Surrogate-model predictions

Formula & Functional & Remark & Ideal work of separation (W$_{sep}$) [J/m²] \\
\hline
orthorhombic CaBr$_2$(010)/cubic AlP(110) stack & estimated r2SCAN+rVV10 & - & 0.4 \\
cubic Ni$_3$Si(100)/cubic BN(110) stack & estimated r2SCAN+rVV10 & this method failed a lab check: work of separation & 2.6 \\
trigonal MgBr$_2$(0001)/rhombohedral Sb$_2$Te$_3$(0001) stack & estimated r2SCAN+rVV10 & - & 0.2 \\
orthorhombic YGe(001)/tetragonal ZrO$_2$(100) stack & estimated r2SCAN+rVV10 & this method failed a lab check: work of separation & 1.8 \\